Properties predicted by machine learning for known or invented materials (not calculations):

[ML-r2SCAN+rVV10] Nd2CuSbO7(010) surface in No. 74 (remark: 4f levels left out): valence band maximum below the vacuum level = 5.6 eV
[ML-HSE06 hybrid DFT] Zr3Ni3Bi4(111) surface in No. 220, from the bulk band edges: valence band maximum below the vacuum level = 4.5 eV